Estimates for ideal, clean interfaces

At the surrogate r²SCAN+rVV10 level, R-3m Bi(01-12) on P21/c NdPO4(010) (remark: this method failed a lab check: work of separation) shows a work of separation of 0.2 J/m^2.

At the surrogate r²SCAN+rVV10 level, a Fm-3m Cs2SnCl6(100)/P-3m1 SrMg2N2(10-11) junction shows a work of separation of 0.2 J/m^2.

At the surrogate r²SCAN+rVV10 level, Ce(001) bonded to VSi2(0001) (C40 type) (remark: this method has passed no lab check, and failed one on pairs that react) shows a work of separation of 3 J/m^2.

According to surrogate r²SCAN+rVV10, P6/mmm CoSn(0001) on P63/mmc Er(0001) has a work of separation of 3.7 J/m^2.